Surrogate-model predictions

Calculations on migration of the Ni$_\text{Zn}$–V$_\text{Zn}$ pair in ZnO (P6$_{3}$mc, No. 186) (wurtzite, net charge 0) with surrogate hybrid DFT (HSE06) yield a migration barrier of 1.37 eV.

With ML-predicted hybrid DFT (HSE06), we obtain for C on N's site next to interstitial Ni in wurtzite AlN (P63mc) (remark: shallow levels aren't counted) a (+/2+) CTL above the VBM of 0.47 eV.

With estimated DFT (r2SCAN), we obtain for K migration by the vacancy mechanism in Al (Fm-3m) (fcc, on Al's site, paired with a vacancy of Al) a migration barrier of 1.65 eV.

Calculations on As on O's site next to F on O's site in monoclinic HfO2 (P21/c) with ML-estimated hybrid DFT (HSE06) (remark: shallow levels aren't counted) yield a (2+/3+) CTL below the CBM of 3.81 eV.

With ML-predicted hybrid DFT (HSE06), we obtain for the W$_\text{Ga}$-Mn$_\text{Ga}$ associate in ZB GaAs (remark: shallow levels aren't counted) a (0/+) CTL below the CBM of 0.63 eV.

With ML-hybrid DFT (HSE06), we obtain for vanadium migration by the interstitial mechanism in ZrO2 (P21/c) (monoclinic, charge +5) a migration barrier of 1.99 eV.

Calculations on the N$_\text{i}$-F$_\text{i}$ associate in anatase (TiO$_{2}$) with ML-estimated hybrid DFT (HSE06) (remark: shallow levels aren't counted) yield a (2-/-) CTL below the CBM of 1.08 eV.

With ML-hybrid DFT (HSE06), we obtain for migration of the H$_\text{Ge}$–V$_\text{Ge}$ pair in Ge (Fd$\bar{3}$m, No. 227) (diamond-cubic, singly negative) a migration barrier of 1.5 eV.

Calculations on Ru interstitial migration in MoS$_{2}$ (P6$_{3}$/mmc, No. 194) (bulk 2H, singly positive) with ML-hybrid DFT (HSE06) yield a migration barrier of 1.19 eV.

With ML-estimated hybrid DFT (HSE06), we obtain for the V$_\text{S}$-Cd$_\text{W}$ associate in 2H-WS$_{2}$ a complex binding energy for (Cd$_\text{W}$–V$_\text{S}$)$^{-}$ from Cd$_\text{W}^{-}$ + V$_\text{S}^{0}$ (positive if bound) of 1.22 eV.

With ML-hybrid DFT (HSE06), we obtain for S interstitial migration in WSe$_{2}$ (P6$_{3}$/mmc, No. 194) (bulk 2H, doubly negative) a migration barrier of 1.42 eV.

With ML-hybrid DFT (HSE06), we obtain for the V$_\text{Ge}$-S$_\text{O}$ associate in α-quartz GeO$_{2}$ (P3$_{1}$21, No. 152) a complex binding energy for (S$_\text{O}$–V$_\text{Ge}$)$^{+}$ from S$_\text{O}^{+}$ + V$_\text{Ge}^{0}$ (positive if bound) of 6.05 eV.